Machine-learning estimates for possibly hypothetical materials (not calculations)

compound; symmetry; case; theory; remark; result
Pt₃In/InAs(110); -; -; ML-r²SCAN; -; areal energy density of the interface 0.38 J m-2
Ba₂HfReN₅; P4/nmm; -; ML-r²SCAN; -; hole mass 1.23 m₀
Mo3Nb on amorphous Al2O3; -; -; ML-r²SCAN; "a learned potential made the glass; this method failed a lab check"; effective work function 3.95 eV
Mg₂SSe; P3m1; sulfur self-interstitial (Sᵢ); ML-r²SCAN+rVV10 with HSE06 band edges; further charges may be stable; (1+/0) thermodynamic transition level above the valence band edge 0.63 eV
ScNiBi(110) (F4̄3m) on a K₂Te(110) (Fm3̄m) substrate; -; -; ML-r²SCAN+rVV10 with HSE06 band edges; -; valence band offset E_v(ScNiBi) − E_v(K₂Te) 2.66 eV
La3In4Si; I4/mcm; -; ML-r²SCAN; -; predicted bandgap 0.00 eV
Ca₂NdFe₃Ge₂O₁₂; P2₁; -; ML-r²SCAN+U, with HSE06's ε∞; -; static dielectric constant κ 21.6
Ge-Al-Y-O-N glass (cation ratio Ge:Al:Y = 55:40:5, N/(N+O) = 0.3); -; -; an ML model of a learned potential; -; volumetric mass density 3.73 g/cm³